HfTe2O8 (C2/c), (1 1 -1) surface plane, from the bulk band edges by ML-r²SCAN → VBM depth below vacuum 8.17 eV
Hf(TeO3)2 (R-3), (0001) surface plane, from the bulk band edges by ML-HSE → VBM depth below vacuum 6.08 eV